ErIr3B2 [P-6]; ML-DFT-r2SCAN; vt 2.8 km s⁻¹
La5Sn10Ir2Pt2 [P4/mbm]; ML-DFT-r2SCAN; vt 2.0 km s⁻¹
YGa5 [P-62m]; ML-DFT-r2SCAN; vt 2.0 km s⁻¹
Y9Mg3Ga6Ni20Ag2 [R-3m]; ML-DFT-r2SCAN; vt 2.7 km s⁻¹
Ti3FeAsS2O13 [C2/m]; ML-r²SCAN+U; vt 3.5 km s⁻¹
BaY2InGa [P4/nmm]; ML-DFT-r2SCAN; vt 1.9 km s⁻¹
W2RhIr [Pmmm]; ML-DFT-r2SCAN; vt 3.2 km s⁻¹
SrTa2Sn [P63/mmc]; ML-DFT-r2SCAN; vt 2.0 km s⁻¹
Ti3NiC [Cmcm]; ML-DFT-r2SCAN; vt 4.0 km s⁻¹
ScPd4Al3 [R-3m]; ML-DFT-r2SCAN; vt 2.5 km s⁻¹
BaGa2GeTe2S4 [P21/c]; ML-r²SCAN+rVV10; vt 1.8 km s⁻¹
CaMgPt2Si2 [P-3m1]; ML-DFT-r2SCAN; vt 2.5 km s⁻¹
Zr4InN2S [P-6m2]; ML-DFT-r2SCAN; vt 3.7 km s⁻¹
NbFeRuPt6W3 [P-42m]; ML-DFT-r2SCAN; vt 2.7 km s⁻¹
K2Co2GeSe4 [Fddd]; ML-r²SCAN+rVV10; vt 1.7 km s⁻¹
BaCdSn [P-62m]; ML-DFT-r2SCAN; vt 1.9 km s⁻¹
Sm2TeSi2 [R-3m]; ML-r²SCAN+rVV10; vt 2.4 km s⁻¹
La2NiBi [Pnma]; ML-r²SCAN+rVV10; vt 1.9 km s⁻¹
La2CuScO6 [P21/c]; ML-r²SCAN+U; vt 3.5 km s⁻¹
YMgB2 [Pnma]; ML-DFT-r2SCAN; vt 4.6 km s⁻¹
MgMnSb [P4/nmm]; ML-DFT-r2SCAN; vt 2.3 km s⁻¹
BaCaSc2Ag2 [P-3m1]; ML-DFT-r2SCAN; vt 1.7 km s⁻¹
Cu2SbFe [P4/mmm]; ML-DFT-r2SCAN; vt 2.1 km s⁻¹
SrAg3Ge [I4mm]; ML-DFT-r2SCAN; vt 1.5 km s⁻¹